A fitted model's guesses for possibly hypothetical materials:

- BeZn3Hg2Te6 (P3m1): ML-r2SCAN+rVV10 shear elastic modulus 21.0 GPa